Ta₂V₃Ru (P6₃/mmc) was studied in ML-DFT-r2SCAN, where its imaginary dielectric function ε2 (interband only) at 3 eV equals 21.6.
Within ML-DFT-r2SCAN, Sr₂CaMgNb₄O₁₄ (C2/c) is found to have a predicted direct band gap of 3.48 eV.
FeEuF₆ (Immm) was studied in ML-r2SCAN+U, where its largest sphere-integrated spin magnetic moment equals 5.48 μ_B.
Within ML-r2SCAN+rVV10, NaCaSb (P4/nmm) is found to have a vibrational contribution to the free energy at 298 K of -41 meV per atom.